C3H12NNaO8W2 (010) surface in P-1, from the bulk band edges
functional: ML-hybrid DFT (HSE06)
VBM depth below vacuum: 7.4 eV

non-crystalline SiSrAlON (19.5 at.% Si, 11 at.% Sr, 10.2 at.% Al, 47.5 at.% O and 11.9 at.% N)
functional: ML-DFT (r2SCAN)
remark: a learned potential made the glass
estimated electronic band gap taking tail states into account: 3.4 eV

Li5InCu7Te4PSe6 in P21/m
functional: ML-DD-r2SCANH with spin-orbit coupling
estimated energy gap: 0.7 eV

tantalum(110) (Im-3m)/iridium oxide (110) (P42/mnm) interface
functional: ML-r2SCAN+rVV10
remark: this method failed a lab check
work of separation: 5.4 J m-2